Values estimated by a neural network for known or invented materials (not simulated directly):

We ran ML-DFT-r2SCAN on paired Ti-on-Zr and Zr-on-Ti antisites in orthorhombic O1 Ti2 Zr1 in #65 (charge: 0) and found that its site-exchange energy for two neighboring atoms is 0.5 eV.
We ran ML-DFT-r2SCAN on paired Sr-on-Ba and Ba-on-Sr antisites in monoclinic Ba1 O7 P2 Sr1 in #14 (charge: 0) and found that its site-exchange energy for two neighboring atoms is 0.3 eV.
When paired O-on-Np and Np-on-O antisites in orthorhombic Np1 O5 Pb2 in #71 (charge: 0) is calculated with ML-DFT-r2SCAN, the site-exchange energy for two neighboring atoms is 8.0 eV.
We ran ML-DFT-r2SCAN on paired Pd-on-Ca and Ca-on-Pd antisites in tetragonal Ca1 F4 Pd1 in #140 (charge: 0) and found that its site-exchange energy for two neighboring atoms is 2.1 eV.
When paired Ag-on-Li and Li-on-Ag antisites in orthorhombic Ag5 Ga1 Li2 in #55 (charge: 0) is calculated with ML-DFT-r2SCAN, the site-exchange energy for two neighboring atoms is 0.1 eV.
We ran ML-DFT-r2SCAN on paired Cu-on-Sn and Sn-on-Cu antisites in cubic Ca1 Cu3 O12 Sn4 in #204 (charge: 0) and found that its site-exchange energy for two neighboring atoms is 1.7 eV.
We ran ML-DFT-r2SCAN on Sc and Mg on each other's sites in MgScAlAg2F10 in Imma (charge: 0) and found that its site-exchange energy for two neighboring atoms is 0.4 eV.
When paired Te-on-Zr and Zr-on-Te antisites in monoclinic In2 Te7 Ti1 Zr1 in #12 (charge: 0) is calculated with ML-DFT-r2SCAN, the site-exchange energy for two neighboring atoms is 2.3 eV.
We ran ML-r2SCAN+rVV10 on O and Zn on each other's sites in Zn4OSe3 in R3m (charge: 0) and found that its site-exchange energy for two neighboring atoms is 5.3 eV.
We ran ML-DFT-r2SCAN on paired Ge-on-Mo and Mo-on-Ge antisites in hexagonal Ge6 Mo6 Y1 in #191 (charge: 0) and found that its site-exchange energy for two neighboring atoms is 2.9 eV.
When Fe and Te on each other's sites in Fe2TeO6 in P42/mnm (charge: 0) is calculated with ML-DFT-r2SCAN, the site-exchange energy for two neighboring atoms is 1.9 eV.
When Sb and Se on each other's sites in PdSbSe in P213 (charge: 0) is calculated with ML-r2SCAN+rVV10, the site-exchange energy for two neighboring atoms is 0.9 eV.
When paired P-on-W and W-on-P antisites in tetragonal P1 W2 in #140 (charge: 0) is calculated with ML-DFT-r2SCAN, the site-exchange energy for two neighboring atoms is 3.6 eV.
We ran ML-DFT-r2SCAN on Cd and Ge on each other's sites in Cs2CdGeO4 in Pca21 (charge: 0) and found that its site-exchange energy for two neighboring atoms is 2.5 eV.
When paired Ga-on-Pd and Pd-on-Ga antisites in hexagonal Ga1 Pd1 Y1 in #189 (charge: 0) is calculated with ML-DFT-r2SCAN, the site-exchange energy for two neighboring atoms is 0.8 eV.
When paired Cs-on-As and As-on-Cs antisites in trigonal As2 Cs3 F9 in #164 (charge: 0) is calculated with ML-r2SCAN+rVV10, the site-exchange energy for two neighboring atoms is 2.5 eV.
We ran ML-DFT-r2SCAN on K and Ag on each other's sites in K2Ag5In4 in Fmmm (charge: 0) and found that its site-exchange energy for two neighboring atoms is 1.1 eV.
When Fe and Mn on each other's sites in MnFeSi in P-3m1 (charge: 0) is calculated with ML-DFT-r2SCAN, the site-exchange energy for two neighboring atoms is 0.0 eV.
When Co and Se on each other's sites in CoSe in P4/mmm (charge: 0) is calculated with ML-DFT-r2SCAN, the site-exchange energy for two neighboring atoms is 4.5 eV.
We ran ML-DFT-r2SCAN on paired N-on-Ta and Ta-on-N antisites in cubic N1 Ta1 in #225 (charge: 0) and found that its site-exchange energy for two neighboring atoms is 8.5 eV.
When paired Pd-on-Au and Au-on-Pd antisites in tetragonal Au2 Ca1 Pd2 in #139 (charge: 0) is calculated with ML-DFT-r2SCAN, the site-exchange energy for two neighboring atoms is 0.3 eV.
When S and Te on each other's sites in Ge4Te3S in P-1 (charge: 0) is calculated with ML-r2SCAN+rVV10, the site-exchange energy for two neighboring atoms is 0.0 eV.
When Au and Ta on each other's sites in TaAu7 in P-6m2 (charge: 0) is calculated with ML-DFT-r2SCAN, the site-exchange energy for two neighboring atoms is 0.6 eV.
We ran ML-DFT-r2SCAN on Sn and Zr on each other's sites in ZrSn in Pnma (charge: 0) and found that its site-exchange energy for two neighboring atoms is 3.7 eV.
We ran ML-DFT-r2SCAN on As and Pb on each other's sites in PbAuAsO4 in P2/c (charge: 0) and found that its site-exchange energy for two neighboring atoms is 3.9 eV.
When Ca and Mo on each other's sites in CaMo2O4 in Pbcm (charge: 0) is calculated with ML-DFT-r2SCAN, the site-exchange energy for two neighboring atoms is 2.8 eV.
We ran ML-DFT-r2SCAN on paired Co-on-Si and Si-on-Co antisites in cubic Co1 Si1 in #221 (charge: 0) and found that its site-exchange energy for two neighboring atoms is 2.5 eV.
When paired Ca-on-V and V-on-Ca antisites in monoclinic As1 Ca2 O7 V1 in #8 (charge: 0) is calculated with ML-DFT-r2SCAN, the site-exchange energy for two neighboring atoms is 4.9 eV.
When paired W-on-Al and Al-on-W antisites in tetragonal Al2 Rh3 W1 in #123 (charge: 0) is calculated with ML-DFT-r2SCAN, the site-exchange energy for two neighboring atoms is 1.3 eV.
We ran ML-DFT-r2SCAN on Au and Ga on each other's sites in AuGa2 in Fm-3m (charge: 0) and found that its site-exchange energy for two neighboring atoms is 0.9 eV.
When paired P-on-Li and Li-on-P antisites in rhombohedral Ca1 Li4 P2 in #166 (charge: 0) is calculated with ML-r2SCAN+rVV10, the site-exchange energy for two neighboring atoms is 4.2 eV.
When Hf and Mn on each other's sites in HfMn2CrGaSe7 in C2 (charge: 0) is calculated with ML-DFT-r2SCAN, the site-exchange energy for two neighboring atoms is 0.2 eV.